Learned estimates of DFT results for real and hypothetical materials.

crystal & theory & remark & valence band offset E$_{v}$(first layer) − E$_{v}$(second layer) [eV] \\
\hline
Al$_{x}$In$_{1-x}$Sb (x = 0.875)/In$_{0.5}$Al$_{0.25}$Ga$_{0.25}$As$_{0.5625}$Sb$_{0.4375}$ interface on InP(001) & ML-HSE06 with spin–orbit coupling & this method failed a lab check & 0.16 \\
In$_{x}$Ga$_{1-x}$As (x = 0.25)/Sn interface on GaAs(001) & ML-HSE06 with spin–orbit coupling & this method failed a lab check & -0.57 \\
In$_{0.375}$Ga$_{0.625}$As$_{0.8125}$Sb$_{0.1875}$/Al$_{0.5625}$In$_{0.4375}$As$_{0.25}$Sb$_{0.75}$ interface on InAs$_{0.75}$Sb$_{0.25}$(001) & ML-HSE06 with spin–orbit coupling & this method failed a lab check & 0.15 \\
In$_{x}$Al$_{1-x}$As (x = 0.1875)/Al$_{x}$Ga$_{1-x}$As (x = 0.125) interface on Al$_{0.375}$Ga$_{0.625}$As(001) & ML-HSE06 with spin–orbit coupling & this method failed a lab check & -0.32 \\
Zn$_{x}$Cd$_{1-x}$Se (x = 0.375)/Ge$_{1-x}$Sn$_{x}$ (x = 0.125) interface on GaAs(001) & ML-HSE06 with spin–orbit coupling & this method failed a lab check & -1.49 \\
Si$_{1-x}$Ge$_{x}$ (x = 0.40625)/AlAs$_{1-x}$Sb$_{x}$ (x = 0.8125) interface on In$_{0.54}$Al$_{0.46}$As(110) & ML-HSE06 with spin–orbit coupling & this method failed a lab check & 0.04 \\
Al$_{0.4375}$Ga$_{0.5625}$As$_{0.75}$P$_{0.25}$/GaAs$_{1-x}$Sb$_{x}$ (x = 0.0625) interface on Si$_{0.75}$Ge$_{0.25}$(001) & ML-HSE06 with spin–orbit coupling & this method failed a lab check & -0.51 \\
In0.375Al0.625P0.9375Sb0.0625/MgS on MgS0.5Se0.5(001) & ML-HSE06 with spin–orbit coupling & this method failed a lab check & 2.10 \\
In$_{0.375}$Al$_{0.1875}$Ga$_{0.4375}$As/InAs$_{1-x}$Sb$_{x}$ (x = 0.8125) interface on InP(001) & ML-HSE06 with spin–orbit coupling & this method failed a lab check & -1.05 \\
Si$_{0.59375}$Ge$_{0.375}$Sn$_{0.03125}$/Si$_{0.8125}$Ge$_{0.125}$Sn$_{0.0625}$ interface on Si(001) & ML-HSE06 with spin–orbit coupling & this method failed a lab check & 0.12 \\
Al$_{0.4375}$Ga$_{0.5625}$As$_{0.4375}$P$_{0.5625}$/In$_{x}$Ga$_{1-x}$P (x = 0.3125) interface on Si$_{0.75}$Ge$_{0.25}$(001) & ML-HSE06 with spin–orbit coupling & this method failed a lab check & -0.06 \\
GaAs$_{1-x}$Sb$_{x}$ (x = 0.25)/GaAs$_{1-x}$P$_{x}$ (x = 0.125) interface on In$_{0.25}$Al$_{0.75}$As(110) & ML-HSE06 with spin–orbit coupling & this method failed a lab check & 0.23 \\